VGaCl4 (space group P-1, no. 2) / ML-r²SCAN+U+rVV10 shifted to the HSE06 gap / refractive index extrapolated to infinite wavelength 2.1